Estimates, from a fitted model

# ML-estimated thermionic work function [electron volts]; ML-estimated modulus of rigidity [GPa]
Sn4Ba is 3.63 15.9
Pd13Cs (Fm-3c) is 4.33 41.5
WCa4SrSe5S2 is 3.66 24.3
GeSbBr is 4.75 13.0
TbTeBr is 4.70 14.6
Sr3FeO is 2.36 16.6
CdLa2Si2 is 3.30 43.7
Al3Ta2 is 4.48 91
SnFe2As2 is 4.65 46.8
Ga0.03Be0.97 is 4.75 130
CuBiSn2Se6 is 5.36 15.7
SnTe2 is 5.13 14.3
Au0.95Pd0.05 is 5.23 30.3
TeO6 is 6.41 18.0
Sc5Se7 is 4.43 35.1
Bi1.92In0.08Se3 is 5.45 18.2
HgMgO2 is 5.27 37.3
Tb2N is 2.82 46.4
CuSbP2Se6 is 5.22 12.8
Pt2Ge is 5.10 54
Fe6Ba is 2.95 40.4
Sm2OF4 (C2/c) is 4.72 50
Sr3NiO is 2.46 19.4
S0.03O0.97 (P63/mmc) is 6.07 4.87